Machine-learning estimates, not calculations

beta-Ga2O3, nearest-neighbour pair of one Se atom in place of a host O atom and Ti on the Ga sublattice
functional: ML-estimated HSE06
pair binding energy at total charge +5: -1.13 eV

Sc2O3 (space group Ia-3), Fe migration by the vacancy mechanism, bixbyite, on Sc's site, paired with a vacancy of Sc, charge -3
functional: ML-estimated r2SCAN
migration barrier: 2.38 eV

rutile GeO2, substitutional Sb on the Ge site paired with Ag occupying one Ge site at nearest-neighbour distance
functional: ML-estimated HSE06
binding energy of the neutral pair: 3.35 eV

wurtzite AlN, Ca_Al-O_i pair
functional: estimated HSE06
complex binding energy for total charge +1: 1.18 eV

tetragonal ZrO2, W atom at an interstitial site carrying total charge 0
functional: surrogate HSE06
migration energy: 1.98 eV

NiSi2 (space group Fm-3m), Li_Ni with a neighbouring V_Ni, fluorite-type
functional: ML-estimated r2SCAN
migration energy: 3.24 eV

monoclinic HfO2, Mo_Hf-Li_i complex
functional: estimated HSE06
binding energy for E_F pinned at the host's own trapped hole's level: -0.26 eV

theta-Al2O3, F_i defect as a nearest neighbour of Ge substituting for Al
functional: ML-predicted HSE06
pair binding energy (Ge_Al(+1) + F_i(0) → Ge_Al–F_i(+1)): -0.09 eV

germanium, Sb occupying one Ge site paired with B occupying one Ge site at nearest-neighbour distance
functional: surrogate HSE06
complex binding energy for total charge 0: 0.34 eV

bulk 2H-WS2, Nb on the W sublattice immediately neighbouring P on the W sublattice
functional: ML-estimated HSE06
remark: shallow levels aren't counted
transition level above valence band (0/-1): 0.1 eV

4H-SiC, F on the Si site paired with a Si vacancy in the -1 charge state
functional: ML-r2SCAN
activation energy for migration: 5.32 eV

CuAu-type InGaAs2, Fe_In-Si_Ga complex, an ordered alloy
functional: ML-predicted HSE06
equilibrium binding energy at mid-gap: 0.21 eV

bixbyite In2O3 (space group Ia-3), N on O's site next to S on O's site
functional: estimated HSE06
remark: shallow levels aren't counted
(+1/-1) level measured from the valence band maximum: 2.43 eV

bulk 2H-MoS2, Cu_Mo substitutional defect adjacent to the V_Mo defect
functional: ML-HSE06
binding energy (positive if they attract) (Cu_Mo(0) + v_Mo(-1) → Cu_Mo–v_Mo(-1)): 1.65 eV

zinc-blende ZnS, N_S substitutional defect adjacent to Ag occupying one Zn site
functional: estimated HSE06
binding energy of the complex formed via Ag_Zn(-1) + N_S(-1) → Ag_Zn–N_S(-2): -0.38 eV

diamond (C), nearest-neighbor pair of an extra, interstitial Cl atom and a Mg_C substitution
functional: ML-estimated HSE06
fixed-charge binding energy (q = +1): 4 eV

tetragonal SrTiO3 (space group I4/mcm), Sc on Ti's site next to interstitial C
functional: ML-estimated HSE06
remark: shallow levels aren't counted
ε(-1/-2) − E_V: 3.1 eV

wurtzite GaN, complex of a single F interstitial and one Ni atom in an interstitial position at nearest-neighbour separation
functional: ML-predicted HSE06
pair binding energy for a Fermi level at the valence band's top: -0.08 eV

zinc-blende ZnTe, +4 state of interstitially diffusing Nb
functional: ML-HSE06
migration enthalpy: 1.64 eV

zinc-blende CdTe (space group F-43m), Mn_Cd-K_i complex
functional: ML-estimated HSE06
remark: shallow levels aren't counted
+1/0 transition level relative to the CBM (downward): 0.59 eV

zinc-blende GaSb (space group F-43m), N-on-Sb substitution next to one H atom in an interstitial position
functional: ML-predicted HSE06
remark: shallow levels aren't counted
location of ε(+1/-1) above the valence band edge: 0.51 eV

HfZrO4 (space group Pc), nearest-neighbour configuration of one Na atom in place of a host Zr atom and the Ag-on-Zr substitution, an ordered alloy
functional: ML-predicted HSE06
pair binding energy for a Fermi level at the host's own trapped hole's level: 0.75 eV

zinc-blende GaAs, Cd on Ga's site next to Si on As's site
functional: estimated HSE06
charge-conserving binding energy for Cd_Ga(-1) + Si_As(-1) + 2 h⁺ → Cd_Ga–Si_As(0): 0.13 eV

B4 ZnO, first-neighbour pair formed by one Na atom in place of a host Zn atom and an extra C atom between lattice sites
functional: ML-HSE06
remark: shallow levels aren't counted
0/-1 transition level relative to the CBM (downward): 0.17 eV